Approximate values from a learned model for real and hypothetical materials:

At the ML-r2SCAN+rVV10 level, OTe (P1) (temp. 300 K) shows a median speed (heat carriers) of 1.80 km/s.
According to ML-DFT (r2SCAN), cubic double perovskite Ba₂YbTaO₆ (temp. 300 K) has a median speed (heat carriers) of 2.47 km/s.
At the ML-DFT (r2SCAN) level, BeSi₂HgO₅ (P4₂/mmc) (temp. 300 K) shows a median speed (heat carriers) of 3.49 km/s.
According to ML-r2SCAN+rVV10, cadmium titanium oxide (P-1) (temp. 300 K) has a median speed (heat carriers) of 2.44 km/s.
At the ML-r2SCAN+rVV10 level, AlSiTe₃ (P4₂/n) (temp. 300 K) shows a median speed (heat carriers) of 1.56 km/s.
At the ML-r2SCAN+U level, Ca₂NbSbO₆ (P2₁/m) (temp. 300 K) shows a median speed (heat carriers) of 2.92 km/s.
At the ML-r2SCAN+rVV10 level, tungsten oxide tetrafluoride (I4) (temp. 300 K) shows a median speed (heat carriers) of 2.00 km/s.
At the ML-r2SCAN+U level, Sr₇Ca₇Ti₁₄Ga₂O₄₅ (P2) (temp. 300 K) shows a median speed (heat carriers) of 3.39 km/s.
According to ML-DFT (r2SCAN), RaAl2Si2O8 (P-3) (at 300 K) has a median speed (heat carriers) of 2.54 km/s.
According to ML-DFT (r2SCAN), Na₂AgAsS₄ (I-4) (temp. 300 K) has a median speed (heat carriers) of 1.54 km/s.
According to ML-DFT (r2SCAN), Sr₃AcRhO₆ (R-3c) (temp. 300 K) has a median speed (heat carriers) of 2.63 km/s.
According to ML-DFT (r2SCAN), DyZnSbO (P4/nmm) (temp. 300 K) has a median speed (heat carriers) of 2.06 km/s.
According to ML-r2SCAN+U, nickel(II) tungstate (Imma) (temp. 300 K) has a median speed (heat carriers) of 2.68 km/s.
At the ML-r2SCAN+U level, LiNi₂V₃O₁₀ (P2₁/m) (temp. 300 K) shows a median speed (heat carriers) of 3.29 km/s.
According to ML-r2SCAN+rVV10, C₄H₆N₂O (Fdd2) (temp. 300 K) has a median speed (heat carriers) of 2.43 km/s.
According to ML-DFT (r2SCAN), thallium(I) perchlorate (Pnma) (temp. 300 K) has a median speed (heat carriers) of 1.32 km/s.
According to ML-r2SCAN+rVV10, Ba₂Ca₂P₂O (I4/mmm) (temp. 300 K) has a median speed (heat carriers) of 2.67 km/s.
According to ML-r2SCAN+rVV10, Na₁₇NbHg₃Te₈SeS (Pmm2) (temp. 300 K) has a median speed (heat carriers) of 1.44 km/s.
At the ML-r2SCAN+rVV10 level, HfMn₂Se₂O₂ (Pbam) (temp. 300 K) shows a median speed (heat carriers) of 2.21 km/s.
According to ML-DFT (r2SCAN), AgMgAsO₄ (I-4) (temp. 300 K) has a median speed (heat carriers) of 1.86 km/s.
At the ML-r2SCAN+U level, FeInS₃ (P6₃/mmc) (temp. 300 K) shows a median speed (heat carriers) of 2.59 km/s.
According to ML-r2SCAN+rVV10, Ca2InGaTe5 (P-1) (at 300 K) has a median speed (heat carriers) of 1.44 km/s.
According to ML-DFT (r2SCAN), LiBaRuF₆ (P2₁/c) (temp. 300 K) has a median speed (heat carriers) of 2.03 km/s.
At the ML-DFT (r2SCAN) level, europium(II) hydride (Pnma) (temp. 300 K) shows a median speed (heat carriers) of 1.92 km/s.
According to ML-DFT (r2SCAN), Hf₃O₃N₂ (Cm) (temp. 300 K) has a median speed (heat carriers) of 2.83 km/s.
At the ML-r2SCAN+U level, La₂Ni₂Se₅ (C2/c) (temp. 300 K) shows a median speed (heat carriers) of 1.88 km/s.
According to ML-DFT (r2SCAN), Ba3Al10SiO20 (P4/mcc) (at 300 K) has a median speed (heat carriers) of 3.24 km/s.
At the ML-DFT (r2SCAN) level, InCr3ZrSe8 (R3m) (at 300 K) shows a median speed (heat carriers) of 2.13 km/s.
According to ML-r2SCAN+U, Ca3MgMnO6 (R-3c) (at 300 K) has a median speed (heat carriers) of 4.27 km/s.
At the ML-r2SCAN+rVV10 level, CsIn₃Sb₂Te₂ (I-4m2) (temp. 300 K) shows a median speed (heat carriers) of 1.39 km/s.
According to ML-DFT (r2SCAN), Cs₈FeAu₇Br₂₄ (P-42m) (temp. 300 K) has a median speed (heat carriers) of 1.108 km/s.
According to ML-r2SCAN+rVV10, Sr₂Zn₆CdTe₉ (P-1) (temp. 300 K) has a median speed (heat carriers) of 1.50 km/s.